Estimated by a model fitted to DFT

{"formula": "zinc-blende SiGe", "sg": "F-43m", "case": "O_Ge-F_i pair, an ordered alloy", "xc": "ML-predicted HSE06", "reaction energy gain for O_Ge(+2) + F_i(-1) → O_Ge–F_i(+1) [eV]": 2.4}
{"formula": "zinc-blende CdTe", "case": "F_Te–V_Te complex, q = +3", "xc": "surrogate HSE06", "energy barrier for diffusion (excluding formation) [eV]": 1.17}